ML estimates for possibly hypothetical materials (not first-principles results)

At the ML-DFT-r2SCAN level, K2CoF4 [I4/mmm] shows an estimated band-gap energy of 1.74 eV. At the ML-r²SCAN+rVV10 level, PTeSe3 [R3m] shows an estimated band-gap energy of 0.00 eV. At the ML-r²SCAN+rVV10 level, ordered Mg0.5Zn0.5Ag [Fm-3m] shows an estimated band-gap energy of 0.00 eV. At the ML-DFT-r2SCAN level, YPdAl [Pbcm] shows an estimated band-gap energy of 0.00 eV.